Surrogate-model predictions

Compound & Symmetry & Case & Method & Result \\
\hline
monoclinic HfO2 & - & Li_Hf-Sn_Hf pair & ML-HSE06 & binding energy (Fermi level at mid-gap) 0.17 eV \\
4H-SiC & - & Cl on C's site next to interstitial Si & estimated HSE06 & binding energy of the complex formed via Cl_C(+2) + Si_i(+1) → Cl_C–Si_i(+3) -0.21 eV \\
zinc-blende GaAs & - & Cu_i-H_i pair & ML-predicted HSE06 & reaction energy gain for Cu_i(+1) + H_i(+1) → Cu_i–H_i(+2) -0.12 eV \\
zinc-blende SiGe & - & Fe interstitial beside a vacant Si site, an ordered alloy & ML-predicted HSE06 & stabilization energy of the pair in v_Si(0) + Fe_i(+1) → v_Si–Fe_i(+1) 1.08 eV \\
cubic BN & - & Be on B's site next to interstitial Mn & surrogate HSE06 & binding energy (positive if they attract) (Fermi level at the valence band's top) 3.04 eV \\
β-Ga2O3 & C2/m & tellurium atom occupying an oxygen site next to a Ti_Ga substitution & ML-HSE06 & binding energy of the pair in charge state 0 0.02 eV \\
bulk 2H-MoS2 & - & C interstitial paired with the F interstitial at nearest-neighbour distance & ML-HSE06 & binding energy when E_F lies at the valence band's top 1.51 eV \\
monoclinic ZrO2 & - & As on O's site next to Ti on Zr's site & estimated HSE06 & equilibrium binding energy at the conduction band's bottom 0.12 eV \\
Hf0.5Zr0.5O2 in hafnia's polar orthorhombic form, with Hf and Zr in alternate (001) planes & - & nearest-neighbour configuration of one Ta atom in place of a host Hf atom and the Zn-on-Zr substitution & ML-predicted HSE06 & binding energy (positive if they attract) (Ta_Hf(+1) + Zn_Zr(+2) → Ta_Hf–Zn_Zr(+3)) 0.09 eV \\
silicon & - & iodine at a silicon site paired with a vacancy on the silicon site & estimated HSE06 & binding energy (positive if they attract) (between neutral defects) 3.63 eV \\
α-Al2O3 & - & Be on Al's site next to La on Al's site & estimated HSE06 & binding energy for Be_Al(-1) + La_Al(0) → Be_Al–La_Al(-1) 0.38 eV \\
wurtzite ZnO & P63mc & Fe on Zn's site next to interstitial Be & ML-estimated HSE06 & binding energy (positive if they attract) (Fe_Zn(0) + Be_i(+2) + e⁻ → Fe_Zn–Be_i(+1)) 0.28 eV \\